These calculated values have been blurred a little, so none is exact.

For a system consisting of the cubic ZnS(110)/monoclinic Y₂MoO₆(100) heterojunction, the approximate r2SCAN+rVV10 with HSE06 band edges conduction band discontinuity ΔE_c (positive if higher in ZnS) is 0.70 eV.
In the case of Pmn21 Ag3PS4(010) on Cmcm La3TaO7(110), the conduction band discontinuity ΔE_c (positive if higher in Ag₃PS₄) from approximate r2SCAN+rVV10 with HSE06 band edges is -1.72 eV.
Within approximate r2SCAN+rVV10 with HSE06 band edges, the conduction band discontinuity ΔE_c (positive if higher in Cs₂PtC₂) for P-3m1 Cs2PtC2(10-10) on I-42d CuGaSe2(103) comes to about 1.1 eV.
The approximate r2SCAN+rVV10 with HSE06 band edges functional places the conduction band discontinuity ΔE_c (positive if higher in PbS) for the cubic PbS(100)/rhombohedral Ba₂BiSbO₆(011̄2) heterojunction at about -0.76 eV.
For reference, the approximate r2SCAN+rVV10 with HSE06 band edges conduction band discontinuity ΔE_c (positive if higher in SrCO₃) for the orthorhombic SrCO₃(101)/tetragonal Zr₃GeO₈(001) heterojunction is about 1.37 eV.
The short answer is that the approximate r2SCAN+rVV10 with HSE06 band edges conduction band discontinuity ΔE_c (positive if higher in Sr₂Sn) for the orthorhombic Sr₂Sn(001)/rhombohedral Ca₂PI(101̄1) heterojunction is about 0.51 eV.
Checked the approximate r2SCAN+rVV10 with HSE06 band edges conduction band discontinuity ΔE_c (positive if higher in WS₂) for the hexagonal WS₂(0001)/hexagonal AlN(0001)A heterojunction and got about -3.10 eV.
The approximate r2SCAN+rVV10 with HSE06 band edges prediction for the conduction band discontinuity ΔE_c (positive if higher in TiP₂S₆) of Fdd2 TiP2S6(110) on Fm-3m CaO(100) is -4.2 eV.
Note on I-42d CuBS2(101) on P42/nmc ZrO2(001): conduction band discontinuity ΔE_c (positive if higher in CuBS₂) with approximate r2SCAN+rVV10 with HSE06 band edges is about 0.02 eV.
For Fm-3m SnTe(100) on Fm-3m MnO(100), the approximate r2SCAN+rVV10 with HSE06 band edges conduction band discontinuity ΔE_c (positive if higher in SnTe) is about -1.63 eV.
If approximate r2SCAN+rVV10 with HSE06 band edges is used for the chalcopyrite CuBS₂(110)/rhombohedral MoS₂(0001) heterojunction, the resulting conduction band discontinuity ΔE_c (positive if higher in CuBS₂) is 1.08 eV.
Approximate r2SCAN+rVV10 with HSE06 band edges predicts the conduction band discontinuity ΔE_c (positive if higher in AlGaAs₂) for the tetragonal AlGaAs₂(112) [zincblende (110)]/half-Heusler DyNiSb(110) heterojunction (remark: 4f levels left out) to be about 1.09 eV.
Property: conduction band discontinuity ΔE_c (positive if higher in Al₂O₃); system: the monoclinic Al₂O₃(100)/orthorhombic SrHfO₃(010) heterojunction; approximate r2SCAN+rVV10 with HSE06 band edges value: about 1.1 eV.
If approximate r2SCAN+rVV10 with HSE06 band edges is used for the tetragonal Sr₂TiO₄(001)/rock-salt MgO(100) heterojunction, the resulting conduction band discontinuity ΔE_c (positive if higher in Sr₂TiO₄) is -2.5 eV.
